These calculated values have been blurred a little, so none is exact

compound  symmetry  system  theory  result
ordered Hf0.5Zr0.5O2  Pc  pair made of an Y atom occupying a Hf lattice site and a Sr atom occupying a Hf lattice site, atomically ordered alloy  approximate HSE06  pair binding energy for (Sr_Hf-Y_Hf)′ from Sr_Hf× + Y_Hf′ (positive = bound) 0.12 eV
beta-silicon nitride  -  pair made of a H interstitial defect and a Ti atom occupying a Si lattice site  approximate HSE06  pair binding energy for (Ti_Si-H_i)• from Ti_Si× + H_i• (positive = bound) 0.14 eV